Calculated results with some random noise added

* Si-I, nearest-neighbour configuration of Pt occupying one Si site and the Li interstitial: approximate HSE06 stabilization energy of the pair in Pt_Si(-1) + Li_i(+1) → Pt_Si–Li_i(0) 0.66 eV
* rhombohedral LaAlO3, Ca_La-Sr_La complex: approximate HSE06 binding energy (attraction positive) for Ca_La(0) + Sr_La(0) → Ca_La–Sr_La(0) -0.04 eV
* cubic diamond (C), Be on C's site next to P on C's site: approximate HSE06 charge-neutral pair binding energy 5.23 eV
* InGaZnO4 (P2/m), nearest-neighbor pair of a vacancy on the In site and Ga replacing a Zn atom, an ordered alloy: approximate HSE06 (remark: the host may rearrange around Ga_Zn–v_In(+1); Ga_Zn–v_In can rearrange into a lower defect; the host may rearrange around v_In(0)) binding energy of the pair in charge state +1 0.51 eV
* 4H-SiC, one N atom in an interstitial position paired with one C atom in place of a host Si atom at nearest-neighbour distance: approximate HSE06 (remark: C_Si–N_i(0) can rearrange into a lower defect; C_Si–N_i can rearrange into a lower defect; N_i can rearrange into a lower defect) binding energy (positive if they attract) (between neutral defects) 1.86 eV
* beta-Si3N4, C on N's site next to C on Si's site: approximate HSE06 energy gain upon C_N(-1) + C_Si(0) → C_N–C_Si(-1) 0.72 eV
* Hf0.5Zr0.5O2 in hafnia's polar orthorhombic form, with Hf and Zr in alternate (001) planes, La_Hf-V_O complex: approximate HSE06 (remark: the host may rearrange around La_Hf(+2)) binding energy at E_F = the host's own trapped hole's level 0.53 eV
* monoclinic HfO2, H_i interstitial beside an extra, interstitial F atom: approximate HSE06 (remark: F_i–H_i can rearrange into a lower defect; F_i can rearrange into a lower defect) energy released by the reaction F_i(-1) + H_i(+1) → F_i–H_i(0) 0.57 eV
* zinc-blende InP, Sn_In substitutional defect with substitutional Se on the P site as its nearest neighbour: approximate HSE06 binding energy (positive if they attract) (between neutral defects) -0.93 eV
* orthorhombic Si2N2O, O-on-N substitution adjacent to O occupying one N site: approximate HSE06 stabilization energy of the pair in O_N(-1) + O_N(-1) → O_N–O_N(-2) 0.45 eV
* wurtzite GaN, complex of the As_N substitutional defect and a vacancy left by a missing N atom at nearest-neighbour separation: approximate HSE06 complex binding energy with E_F at mid-gap 0.55 eV
* alpha-Al2O3 (R-3c), La on Al's site next to interstitial Cu: approximate HSE06 pair binding energy (La_Al(0) + Cu_i(+1) → La_Al–Cu_i(+1)) 0.48 eV
* hafnon, HfSiO4, F replacing an O atom paired with a Si vacancy: approximate HSE06 (remark: the host may rearrange around F_O–v_Si(0); F_O–v_Si can rearrange into a lower defect; v_Si can rearrange into a lower defect) binding energy (positive if they attract) (F_O(+1) + v_Si(-1) → F_O–v_Si(0)) 2.42 eV
* alpha-quartz SiO2 (P3221), P substituting for Si next to P replacing a Si atom: approximate HSE06 defect-pair binding energy for P_Si(+1) + P_Si(+1) → P_Si–P_Si(+2) -1.66 eV
* monoclinic ZrO2, Al substituting for Zr paired with substitutional N on the O sublattice: approximate HSE06 (remark: Al_Zr–N_O(+4) has rearranged away from the named sites) pair binding energy at total charge +4 2.95 eV
* SiGe, ordered as zinc blende (the real alloy is random), nearest-neighbor pair of interstitial oxygen and substitutional gallium on the silicon sublattice: approximate HSE06 binding energy (positive if they attract) (between neutral defects) -0.15 eV
* cubic GaAs, complex of the C_As substitutional defect and the Cu-on-Ga substitution at nearest-neighbour separation: approximate HSE06 (remark: C_As–Cu_Ga(0) may not be converged) binding energy for all-neutral constituents 0.09 eV
* diamond-cubic Ge (Fd-3m), substitutional Al on the Ge site paired with the In-on-Ge substitution at nearest-neighbour distance: approximate HSE06 binding energy of the neutral pair -0.46 eV
* bixbyite In2O3, vacancy on the In sublattice and an interstitial H atom side by side: approximate HSE06 binding energy of the neutral pair 2.1 eV
* rutile GeO2, nearest-neighbour configuration of a single Ge vacancy and the H_i defect: approximate HSE06 (remark: v_Ge–H_i can rearrange into a lower defect; v_Ge(-4) may not be converged; v_Ge can rearrange into a lower defect) complex binding energy for total charge -3 3.49 eV
* zinc-blende BAs, extra H atom between lattice sites as a nearest neighbour of Si occupying one B site: approximate HSE06 energy gain upon Si_B(+1) + H_i(-1) → Si_B–H_i(0) 0.92 eV
* wurtzite AlN, Ga at a site normally held by Al in the first coordination shell of Si occupying one Al site: approximate HSE06 defect-pair binding energy for Ga_Al(0) + Si_Al(+1) → Ga_Al–Si_Al(+1) 0.08 eV
* wurtzite ZnO (P63mc), missing O atom beside Cu on the Zn site: approximate HSE06 binding energy with pair and constituents neutral 0.21 eV
* cassiterite (SnO2), Sn monovacancy paired with one H atom in an interstitial position at nearest-neighbour distance: approximate HSE06 (remark: v_Sn–H_i(+1) can rearrange into a lower defect; the host may rearrange around v_Sn–H_i(+1); v_Sn–H_i can rearrange into a lower defect; v_Sn(0) can rearrange into a lower defect; the host may rearrange around v_Sn(0); v_Sn can rearrange into a lower defect) binding energy at E_F = the valence band's top 1.93 eV